Estimated by a model fitted to DFT

- ceria (CeO2) (Fm-3m), Zr on Ce's site next to interstitial Be: surrogate HSE06 (remark: shallow levels aren't counted) +2/0 level relative to the VBM 3.12 eV
- silicon, complex of a chromium atom occupying a silicon site and a vacant silicon site: ML-predicted HSE06 (remark: shallow levels aren't counted) thermodynamic +1/0 level above the valence band 0.22 eV
- C (Fd-3m), Be on C's site next to interstitial N: ML-estimated HSE06 (remark: shallow levels aren't counted) transition level above valence band (0/-1) 2.28 eV
- beta-Si3N4, O on N's site next to Y on Si's site: estimated HSE06 (remark: shallow levels aren't counted) transition level above valence band (-2/-4) 5.67 eV
- Hf0.5Zr0.5O2 in hafnia's polar orthorhombic form, with Hf and Zr in alternate (001) planes, Sc occupying one Hf site as a nearest neighbour of In occupying one Hf site: ML-predicted HSE06 (remark: shallow levels aren't counted) location of ε(0/-2) above the valence band edge 1.18 eV
- θ-Al2O3, first-neighbour pair formed by Li on the Al sublattice and B at a site normally held by Al: estimated HSE06 (remark: shallow levels aren't counted) transition level above valence band (+1/0) 0.67 eV
- rutile SnO2 (P42/mnm), Ca on Sn's site next to interstitial K: estimated HSE06 (remark: shallow levels aren't counted) transition level above valence band (0/-1) 0.84 eV
- quartz-type GeO2, B on the Ge site next to interstitial C: ML-HSE06 (remark: shallow levels aren't counted) transition level above valence band (0/-1) 4.68 eV